ML estimates for real and hypothetical materials

We ran an ML model of the study of a defect (r2SCAN+rVV10, against HSE06's band edges, with one trapped carrier's self-interaction removed) on cobalt substituting for zinc in HgZn3Se4 (Pmn2_1) (remark: further charges may be stable) and found that its defect formation energy at mid-gap under the most favorable growth conditions is 0.14 eV.